formula & symmetry & system & method & result \\
\hline
Ag2CaI4 & P321 & (10-10) surface, from the bulk band edges & ML-r²SCAN+rVV10 & ionization potential 6.32 eV \\
Li$_4$Hf$_2$InGa$_3$O$_{11}$ & P$\bar{1}$, #2 & - & ML-r2SCAN & shear modulus 46.6 GPa \\
Cu$_4$PSi$_2$S$_7$ & P1, #1 & neutral missing Si atom (v$_\text{Si}$), Si-rich chemical potentials & ML-r2SCAN & formation energy 3.30 eV \\
CuGeSiP$_3$ & Cc, #9 & - & ML-HSE06 & predicted band gap 0.67 eV \\